ML-r2SCAN with hybrid band edges predicts that YS0.91N0.39 on InP (remark: a learned potential made the glass; this method failed a lab check) has a conduction band offset (insulator relative to the semiconductor) of 1.44 eV.
ML-r2SCAN with hybrid band edges gives HfO1.22N0.52 on AlGaAs2 (remark: a learned potential made the glass; this method failed a lab check) a conduction band offset (insulator relative to the semiconductor) of 0.75 eV.
ML-r2SCAN with hybrid band edges gives HfxTi1−xO2 (x = 0.9) on Ge (remark: a learned potential made the glass; this method failed a lab check) a conduction band offset (insulator relative to the semiconductor) of 2.30 eV.
ML-r2SCAN with hybrid band edges gives DyLaO3 on monolayer WS2 (remark: a learned potential made the glass; this method failed a lab check; 4f levels left out) a conduction band offset (insulator relative to the semiconductor) of 3.27 eV.
ML-r2SCAN with hybrid band edges predicts that TmYO3 on GaN (remark: a learned potential made the glass; this method failed a lab check; 4f levels left out) has a conduction band offset (insulator relative to the semiconductor) of 1.35 eV.
ML-r2SCAN with hybrid band edges predicts that Ga0.9Sn0.1O1.13N0.28 on GaN (remark: a learned potential made the glass; this method failed a lab check) has a conduction band offset (insulator relative to the semiconductor) of -0.32 eV.
ML-r2SCAN with hybrid band edges predicts that Rh0.8Ta0.2O1.7 on InSb (remark: a learned potential made the glass; this method failed a lab check) has a conduction band offset (insulator relative to the semiconductor) of 1.89 eV.
ML-r2SCAN with hybrid band edges predicts that Nb0.9Nd0.1O2.4 on GaN (remark: a learned potential made the glass; this method failed a lab check; 4f levels left out) has a conduction band offset (insulator relative to the semiconductor) of 0.89 eV.
ML-r2SCAN with hybrid band edges predicts that amorphous Sn0.9Zr0.1O1.22N0.52 on GaN (remark: a learned potential made the glass; this method failed a lab check) has a conduction band offset (insulator relative to the semiconductor) of -0.65 eV.
ML-r2SCAN with hybrid band edges gives amorphous TbTaO4 on GaN (remark: a learned potential made the glass; this method failed a lab check; 4f levels left out) a conduction band offset (insulator relative to the semiconductor) of 1.60 eV.
ML-r2SCAN with hybrid band edges gives Hf0.9Mg0.1O1.9 on InAlAs2 (remark: a learned potential made the glass; this method failed a lab check) a conduction band offset (insulator relative to the semiconductor) of 1.90 eV.
ML-r2SCAN with hybrid band edges gives amorphous Ga0.7Al0.3O0.91N0.39 on GaN (remark: a learned potential made the glass; this method failed a lab check) a conduction band offset (insulator relative to the semiconductor) of 0.60 eV.